Crystal	Space group	Functional	Bulk modulus K [GPa]
Y8Fe2Si21Ni6P3	R3m	ML-r2SCAN+U	122